Predictions of a model fitted to DFT for materials that may not exist (not simulated directly):

Calculations on an oxygen substitutional on arsenic in Ta4Co5As5 (I-4, #82) with ML-r2SCAN with HSE06 band edges (remark: further charges may be stable) yield a transition level above valence band (+1/0) of 0.71 eV.